formula, space group, system, theory, remark, result
Mg4Ta6Ir2Rh3Au5, Pmmm, (021) surface, ML-r2SCAN, -, specific surface energy 1.8 J m-2
PbSn0.5Ti0.5O3–Sr0.5Pb0.5Hf0.5Ti0.5O3 heterointerface on SrSn0.5Ti0.5O3(001), -, -, an ML model of a dielectric-dependent hybrid+SOC, this method failed a lab check, ΔE_v (PbSn0.5Ti0.5O3 relative to Sr0.5Pb0.5Hf0.5Ti0.5O3) -0.1 eV
Co2SiO5, C2/m, -, ML-HSE06, -, E_f -1.8 eV/atom
TaB on AlN(0001), -, -, ML-r2SCAN, -, interfacial energy γ 3.3 J m-2
PbZrTiSnO6, R3m, -, ML-r2SCAN, -, bulk modulus K 118 GPa
Os(0001) coating on corundum-structured Ga2O3(01−12), -, -, ML-r2SCAN+rVV10 with HSE06 band edges, -, Φ_Bn 1.5 eV
K4Zr7Co7Ni14P10, P-6m2, -, ML-r2SCAN+rVV10, -, plasma energy 1.9 eV
Pt3Tc–amorphous HfO2 interface, -, -, ML-r2SCAN, a learned potential made the glass; this method failed a lab check, "Φ_m,eff 4.8 eV"
orthorhombic Ca3AsN(110) with an orthorhombic InGaN2(010) [wurtzite (10-10)] overlayer, -, -, ML-r2SCAN+rVV10, this method failed a lab check, ideal work of separation 1.6 J m-2
Ta2Si3Ge, Pnma, -, ML-r2SCAN, -, average linear thermal expansivity at room temperature 7 ×10⁻⁶ K⁻¹
Pm-3m TbMg(110) on F-43m TiPtGe(100), -, -, ML-r2SCAN+rVV10 with HSE06 band edges, this method failed a lab check; 4f levels left out, Φ_Bn 0.9 eV
Ba2CaGeN, P4/mmm, -, ML-r2SCAN, -, plasma energy 2.5 eV
cubic MgPd(111) on a fluorite CaF2(110) substrate, -, -, ML-r2SCAN+rVV10 with HSE06 band edges, this method failed a lab check, Φ_Bn 2.7 eV
Lu2TeS, Cm, -, ML-r2SCAN+rVV10, -, plasma energy 1.6 eV
InSb–Ge heterointerface on GaAs(001), -, -, ML-HSE06+SOC, this method failed a lab check, ΔE_v (InSb relative to Ge) 0.8 eV
NaMo4N5, P4/mmm, (110) surface, ML-r2SCAN+rVV10, -, vacuum work function 3.9 eV
Li6Zr, R-3m, (0001) surface, ML-RPBE, -, RPBE adsorption energy of CO -1.3 eV
Si3Ge covered by amorphous Zr0.7Si0.3O1.71N0.19, -, -, ML-r2SCAN with hybrid band edges, a learned potential made the glass; this method failed a lab check, ΔE_c (Zr0.7Si0.3O1.71N0.19 relative to Si3Ge) 1.5 eV
non-crystalline HfO2-TiO2 (molar ratio 96:4), -, -, ML-r2SCAN with HSE06's shift, a learned potential made the glass; this method failed a lab check, estimated Tauc gap 4.8 eV
Ti2Ni2AlBi, I-42d, "Sn on Bi's site, in the growth that favours it most", ML-r2SCAN with HSE06 band edges, further charges may be stable, formation energy ΔE_f with the Fermi level at the center of the bandgap 0.3 eV
Dy2Ca2GeO7, P-42_1m, "(100) surface, from the bulk band edges", ML-HSE06, 4f levels left out, ionisation energy 6.3 eV
monolayer PbI2 contacted by HfTe2, -, -, ML-r2SCAN+rVV10, -, work per unit area to rigidly separate the interface 0.2 J m-2
CsRbSn2P2, P2_1/m, -, ML-r2SCAN, -, ε_∞ (r2SCAN) 7.2
"non-crystalline Al2O3–SiO2–MgO–P2O5 (33.6 mol% Al2O3, 47.9 mol% SiO2, 15.1 mol% MgO, 3.4 mol% P2O5)", -, -, ML-r2SCAN+rVV10, a learned potential made the glass, mass density 2.7 g/cm3
non-crystalline Ge0.53Al0.32Sr0.15O0.73N0.64, -, -, ML-r2SCAN+rVV10, a learned potential made the glass, energy of formation -1.6 eV/atom
Li2BiAsSe4, C2, -, ML-r2SCAN+D4, -, estimated band gap 1.0 eV
Cs7KPrCdSbTe5, P2_12_12_1, "arsenic at the tellurium position, at the defect's most favorable μ limit", ML-r2SCAN with HSE06 band edges, further charges may be stable, formation energy ΔE_f with the Fermi level at the center of the bandgap 0.7 eV
FeGe on 4H-SiC(000-1), -, -, ML-r2SCAN with HSE06 band edges, this method failed a lab check, Φ_Bn 1.4 eV
Fm-3m TaN(100) on P-31m CdAs2O6(10-12), -, -, ML-r2SCAN+rVV10, this method failed a lab check, ideal work of separation 2.9 J m-2
RbFe2F6, Pnma, (001) surface, ML-r2SCAN+U, -, ionisation energy 4.9 eV
Sb4S3, R-3m, "antimony interstitial migration, path: the easiest", ML-r2SCAN+rVV10 on a learned potential's paths, -, migration energy ΔE_m 0.5 eV
amorphous Hf77Zr18Ba5 oxide, -, -, ML-r2SCAN+rVV10, a learned potential made the glass, energy of formation -3.7 eV/atom